Surrogate-model predictions

We ran ML-predicted r²SCAN+rVV10 on a film of MoGe2(001) on monoclinic BiVO4(010) (remark: this method failed a lab check: work of separation) and found that its work of separation per unit area is 1.35 J/m².

We ran ML-predicted r²SCAN+rVV10 on Cmcm NiB(010) on Pm-3m KTaO3(100) (remark: this method failed a lab check: work of separation) and found that its work of separation per unit area is 0.4 J/m².

When a film of ZrNi3(10-10) on AlTi4N3(0001) is calculated with ML-predicted r²SCAN+rVV10, the work of separation per unit area is 5.17 J/m².

When a film of YPt3(110) on Ba4Sb2O(001) is calculated with ML-predicted r²SCAN+rVV10 (remark: this method failed a lab check: work of separation), the work of separation per unit area is 2 J/m².

When a film of ZnO(10-10) on Ba2OTe(001) is calculated with ML-predicted r²SCAN+rVV10, the work of separation per unit area is 1.15 J/m².

We ran ML-predicted r²SCAN+rVV10 on C40-type NbSi2(0001) with an Y(0001) overlayer (remark: this method has passed no lab check, and failed one on pairs that react) and found that its interface separation energy is 3.21 J/m².

When a film of Bi(01-12) on PtSn2(110) is calculated with ML-predicted r²SCAN+rVV10, the work of separation per unit area is 0.93 J/m².

We ran ML-predicted r²SCAN+rVV10 on P63/mmc Mg(10-11) on Fm-3m Au(110) and found that its work of separation per unit area is 2.79 J/m².

We ran ML-predicted r²SCAN+rVV10 on R-3m PdCoO2(0001) on Fm-3m Th(100) and found that its work of separation per unit area is 5.53 J/m².

When Pm-3m FeCo(110) on P2/c MgWO4(010) is calculated with ML-predicted r²SCAN+rVV10 (remark: this method failed a lab check: work of separation), the work of separation per unit area is 0.96 J/m².

When Fm-3m Rh(111) on C2/c Ta2O5(100) is calculated with ML-predicted r²SCAN+rVV10 (remark: this method failed a lab check: work of separation), the work of separation per unit area is 1.56 J/m².

We ran ML-predicted r²SCAN+rVV10 on I41/amd Mo2N(101) on C2/m Lu2Si2O7(010) (remark: this method failed a lab check: work of separation) and found that its work of separation per unit area is 1.93 J/m².